| Compound | Symmetry | System | Functional | Remark | Result |
|---|---|---|---|---|---|
| calcium gadolinium oxide CaGd₂O₄ | Fd3̄m | (110) slab, from the bulk band edges | ML-DFT (r2SCAN) | - | ionization energy 4.51 eV |
| rubidium manganese telluride RbMn₂Te₄ | P2/m | - | ML-DFT (r2SCAN) | - | shear modulus 10.0 GPa |
| scandium zirconium hydride ScZrH₂ | I4₁md | - | ML-r2SCAN+rVV10 | - | shear modulus 50 GPa |
| barium zirconium telluride Ba₂ZrTe₄ | P2₁/m | Te self-interstitial (Teᵢ), under the most favorable growth conditions for the defect | ML-r2SCAN+rVV10 with HSE06 band edges | further charges may be stable | formation energy with Fermi level in mid gap 0.79 eV |
| Sc₃V₅Si₃As₂O₂₁ | P3 | - | ML-r2SCAN+U and PBEsol+U | - | static permittivity 13.7 |
| Ge₀.₉₆₈₇₅Sn₀.₀₃₁₂₅/Si₀.₄₀₆₂₅Ge₀.₅₉₃₇₅ heterojunction, pseudomorphic on Si₀.₇₅Ge₀.₂₅(001) | - | - | ML-HSE06 + SOC | this method failed a lab check | electron barrier from the first layer into the second -0.14 eV |
| rubidium cobalt hafnium oxide Rb₄CoHf₂O₇ | P1̄ | - | ML-r2SCAN+U | - | predicted band gap 3.12 eV |
| Ta₀.₇₇Hf₀.₁₆La₀.₀₇O₂.₃₅ glass | - | - | ML-DFT (r2SCAN) | a learned potential made the glass | static dielectric constant 18.9 |
| Ca₆P₂Te₃ | R3̄c | - | ML-DFT (r2SCAN) | - | shear modulus 25.6 GPa |
| Sr₀.₅Ca₀.₅TiO₃/NaSbO₃ heterojunction, pseudomorphic on AgTaO₃(001) | - | - | an ML model of a dielectric-dependent hybrid + SOC | this method failed a lab check | electron barrier from the first layer into the second -1.45 eV |
| Hg₃TeS₂(071) surface | P222₁ | - | an ML model of the study of adsorption in HSE06 (starting from r2SCAN's structures) | - | adsorption energy of O by HSE06 2.32 eV |
| Al₄₁B₄₀H₁₉ glass (mass density 2.346 g cm⁻³) | - | - | ML-DFT (r2SCAN) | a learned potential made the glass | static dielectric constant 15.6 |
| neodymium gallium aluminum oxide NdGa₂AlO₆ | C2/c | (100) slab, from the bulk band edges | ML-DFT (r2SCAN) | 4f levels left out | ionization energy 7.26 eV |
| 1L GeS in contact with Ti₂CCl₂ | - | - | ML-r2SCAN+rVV10 | - | unrelaxed work of separation 0.25 J/m² |
| Ba2ZrSb | Immm | - | ML-DFT (r2SCAN) | - | shear modulus 14.1 GPa |
| largely disordered YPt electrode on a-ZrO₂ | - | - | ML-DFT (r2SCAN) | a learned potential made the glass; this method failed a lab check | effective work function 3.52 eV |
| rubidium yttrium actinium oxide Rb₄YAc₃O₈ | R3̄m | - | ML-r2SCANh | - | static permittivity 19.1 |
| Ba-Au-Ga compound BaAu₂Ga₃ | C2/m | - | ML-DFT (r2SCAN) | - | plasma frequency 4.04 eV |
| BiFeO3 | Pna21 | N on O's site | ML-r2SCAN with HSE06 band edges | further charges may be stable | transition level above valence band (0/-1) 1.10 eV |
| strontium indium phosphide Sr₃InP₃ | Cmce | temperature: 300 | ML-r2SCAN+rVV10 | - | mean lattice thermal conductivity with one isotope of each element at 300 K by the Boltzmann equation in r2SCAN 1.98 W/(m K) |
| tungsten tin oxide W₃SnO₈ | P2 | - | ML-hybrid DFT (HSE06) | - | static permittivity 25.1 |
| LaSnBi3RuO10 | P3 | Sn and Ru on each other's sites, charge: 0 | ML-DFT (r2SCAN) | - | energy to exchange two nearby atoms -0.09 eV |
| Ba2(BO3)Br | P-3m1 | - | ML-DFT (r2SCAN) | - | mean electron mass 0.52 m_e |
| La2Rh3PdFe4 | P-4m2 | - | ML-DFT (r2SCAN) | - | energy of formation -0.35 eV/atom |